Machine-learning estimates, not calculations

TiAl (101) [P4/mmm]/BaMg2Sb2 (0001) [P-3m1] junction by ML-r²SCAN+rVV10 (remark: this method failed a lab check: work of separation) => ideal work of separation (W_sep) 1.4 J/m^2
Ag3AsS4 (010) [Pmn21]/Cu2CdGeS4 (010) [Pmn21] junction by ML-r²SCAN+rVV10 => ideal work of separation (W_sep) 0.7 J/m^2
Ni (111)/N-terminated Ti3AlN (111) (antiperovskite type) interface by ML-r²SCAN+rVV10 (remark: this method has passed no lab check, and failed one on pairs that react) => separation work 3.8 J/m^2
TeO2 (100) [P41212]/LuNbO4 (110) [C2/c] junction by ML-r²SCAN+rVV10 => ideal work of separation (W_sep) 0.8 J/m^2
Pm-3m ScAl3(110) on F-43m CuI(100) by ML-r²SCAN+rVV10 (remark: this method failed a lab check: work of separation) => ideal work of separation (W_sep) 1.2 J/m^2
I-42d AgAlTe2(101) on C2/m CuNbO3(110) by ML-r²SCAN+rVV10 => ideal work of separation (W_sep) 1 J/m^2
Ir (001)/Na2O (110) (antifluorite type) interface by ML-r²SCAN+rVV10 (remark: this method failed a lab check: a work of adhesion's change between two substrates) => separation work 1.7 J/m^2
PtSn2 (111) [Fm-3m]/TiIr3 (100) [Pm-3m] junction by ML-r²SCAN+rVV10 => ideal work of separation (W_sep) 2.9 J/m^2
YB6 (111) [Pm-3m]/BAs (100) [F-43m] junction by ML-r²SCAN+rVV10 (remark: this method failed a lab check: work of separation) => ideal work of separation (W_sep) 1.7 J/m^2
Zn(0001) on BaO(001) (rock salt structure) by ML-r²SCAN+rVV10 (remark: this method failed a lab check: a work of adhesion's change between two substrates) => separation work 0.8 J/m^2
SrGa4 (112) [I4/mmm]/BaAgP (10-10) [P63/mmc] junction by ML-r²SCAN+rVV10 (remark: this method failed a lab check: work of separation) => ideal work of separation (W_sep) 1.1 J/m^2
P4/mmm TiAl(001) on P6/mmm TaB2(10-11) by ML-r²SCAN+rVV10 => ideal work of separation (W_sep) 4.8 J/m^2
MgB2 (10-11) [P6/mmm]/LuNiSb (110) [F-43m] junction by ML-r²SCAN+rVV10 (remark: this method failed a lab check: work of separation) => ideal work of separation (W_sep) 1.9 J/m^2
Mo (100) [Im-3m]/NbRu (110) [P4/mmm] junction by ML-r²SCAN+rVV10 => ideal work of separation (W_sep) 5.2 J/m^2
CuAl2 (110) [I4/mcm]/HfB2 (0001) [P6/mmm] junction by ML-r²SCAN+rVV10 => ideal work of separation (W_sep) 4 J/m^2
P4/mbm Ta3B2(100) on P-6m2 MoP(10-11) by ML-r²SCAN+rVV10 => ideal work of separation (W_sep) 4.3 J/m^2
Fd-3m MgRh2O4(100) on P4/nmm LaOBr(001) by ML-r²SCAN+rVV10 => ideal work of separation (W_sep) 1.1 J/m^2
Al (001)/YF3 (001) (β-YF3 type) interface by ML-r²SCAN+rVV10 (remark: this method failed a lab check: a work of adhesion's change between two substrates) => separation work 0.6 J/m^2
PdHg (110) [P4/mmm]/HfSi2 (021) [Cmcm] junction by ML-r²SCAN+rVV10 => ideal work of separation (W_sep) 2.1 J/m^2
Fm-3m TbAs(100) on Pm-3m BaSnO3(100) by ML-r²SCAN+rVV10 (remark: this method failed a lab check: work of separation) => ideal work of separation (W_sep) 2.4 J/m^2
I4/mcm CoSn2(110) on Fd-3m LuIr2(111) by ML-r²SCAN+rVV10 => ideal work of separation (W_sep) 3.3 J/m^2
Mo2GaC (0001) [P63/mmc]/CuBSe2 (110) [I-42d] junction by ML-r²SCAN+rVV10 (remark: this method failed a lab check: work of separation) => ideal work of separation (W_sep) 3 J/m^2
TiGa3 (001) [I4/mmm]/Sr2ZnN2 (110) [I4/mmm] junction by ML-r²SCAN+rVV10 (remark: this method failed a lab check: work of separation) => ideal work of separation (W_sep) 2 J/m^2
NbIr (101) [P4/mmm]/Li (111) [Im-3m] junction by ML-r²SCAN+rVV10 => ideal work of separation (W_sep) 2.2 J/m^2
Bi (0001) [R-3m]/V (110) [Im-3m] junction by ML-r²SCAN+rVV10 => ideal work of separation (W_sep) 1.5 J/m^2
Pnma PtGe(101) on P42/mnm MgF2(110) by ML-r²SCAN+rVV10 (remark: this method failed a lab check: work of separation) => ideal work of separation (W_sep) 0.4 J/m^2
Y5Ge3 (0001) [P63/mcm]/VTc (111) [Pm-3m] junction by ML-r²SCAN+rVV10 => ideal work of separation (W_sep) 3.3 J/m^2
YSi2 (001) [I41/amd]/K2PtCl4 (111) [P4/mmm] junction by ML-r²SCAN+rVV10 (remark: this method failed a lab check: work of separation) => ideal work of separation (W_sep) 0.4 J/m^2
HoRh (100) [Pm-3m]/BaTiO3 (11-20) [R3m] junction by ML-r²SCAN+rVV10 (remark: this method failed a lab check: work of separation) => ideal work of separation (W_sep) 2.1 J/m^2
W (110) [Im-3m]/YAlO3 (100) [Pnma] junction by ML-r²SCAN+rVV10 (remark: this method failed a lab check: work of separation) => ideal work of separation (W_sep) 2 J/m^2
LuMg (100) [Pm-3m]/Ni3Sn4 (100) [C2/m] junction by ML-r²SCAN+rVV10 => ideal work of separation (W_sep) 3.6 J/m^2
Li2O (111) [Fm-3m]/ZnF2 (101) [P42/mnm] junction by ML-r²SCAN+rVV10 => ideal work of separation (W_sep) 0.6 J/m^2